According to ML-r2SCAN, Sr3ZrAg2PCl9 (space group I222) has a r2SCAN high-frequency relative permittivity of 4.02.